A fitted model's guesses (not calculations).

[an ML model of a dielectric-dependent hybrid+SOC] LaScO₃/Sr₀.₅Ca₀.₅ZrO₃ heterojunction, pseudomorphic on KTaO₃(001) (remark: this method failed a lab check): barrier height for holes going from LaScO₃ to Sr₀.₅Ca₀.₅ZrO₃ = 0.57 eV